Estimated by a model fitted to DFT

4H-SiC (space group P63mc), Sn on C's site next to interstitial O; estimated HSE06; binding energy with pair and constituents neutral 0.35 eV
α-Al2O3, single Ti atom replacing Al and the Cr_i defect side by side; ML-HSE06; E_B (neutral) 1.07 eV